About these data: all values are estimated by a machine-learned model of the named method and are neither calculated nor measured. Some random noise has been added.

We consider one Li atom in an interstitial position and the C-on-Ga substitution on neighbouring sites in zinc-blende GaP, for which the ML-predicted HSE06 pair binding energy (energy of the isolated neutral defects minus that of the neutral pair) is about 0.5 eV.
In the case of the 1NN complex of Te substituting for O with Cl on the O sublattice in GeO2 (P42/mnm), the neutral binding energy (referenced to the two isolated neutral defects, positive if pairing is favoured) from ML-predicted HSE06 is about -0.2 eV.
ML-predicted HSE06 puts the defect-defect binding energy for the nearest-neighbour pair of an interstitial Al atom and the In-on-Hf substitution in Hf0.5Zr0.5O2 in hafnia's polar orthorhombic form, with Hf and Zr in alternate (001) planes (remark: all defects neutral) at 5.2 eV.
When a complex of a vacant Ga site and the Sn_Ga substitutional defect at nearest-neighbour separation in zinc-blende GaP (remark: all defects neutral) is treated with ML-predicted HSE06, the pair binding energy is 2.26 eV.
The ML-predicted HSE06 functional places the defect-defect binding energy for a single Li interstitial in the first coordination shell of an interstitial O atom in polar orthorhombic HfO2 (remark: all defects neutral) at 2.9 eV.
At the ML-predicted HSE06 level, the neutral binding energy (referenced to the two isolated neutral defects, positive if pairing is favoured) for a single Ru atom replacing In adjacent to Cd substituting for In in bixbyite In2O3 is about 1.32 eV.
The ML-predicted HSE06 data give the pair binding energy (neutral charge states, negative if unbound) for Si on the O sublattice and substitutional Sb on the Zn site in adjacent positions in the wurtzite ZnO lattice as 2.5 eV.
